Estimates, from a fitted model

# ML-estimated highest optical mode frequency [cm⁻¹]
NaNb(SiO3)2: 1100
AlH8KN4 [P4/n, no. 85]: 3400
AsCCr2: 660
CaCl2O6: 1100
RuO(SeO4): 930
F6HfTl2 [P-3m1, no. 164]: 540
Zr3O2: 480
O9SeSr3Tl6: 650
MgO6TeZn2 [Fm-3m, no. 225]: 750
Lu7NdO12: 650
CeMg3O20P6: 1200
Al2NiSe4: 430
Li2.9Fe0.1N: 690
Al2Au2Sr: 270
Ni4O9P2: 1100
HNi3: 650